{"compound": "TaNi4Ir", "space_group": "F-43m", "method": "ML-r2SCAN", "formation energy [eV per atom]": -0.3}
{"compound": "SnO2(100) covered by Cu(001)", "method": "ML-r2SCAN+rVV10 with HSE06 band edges", "electron barrier [eV]": -0.3}
{"compound": "CaGaGe", "space_group": "P63/mmc", "method": "ML-PBEsol", "resistivity at 300 K [μΩ cm]": 84}
{"compound": "Ir3Sb/a-Al2O3 gate stack, interfacial oxygen 7 nm⁻²", "method": "ML-r2SCAN", "remark": "a learned potential made the glass", "unrelaxed work of separation [J/m²]": 1.6}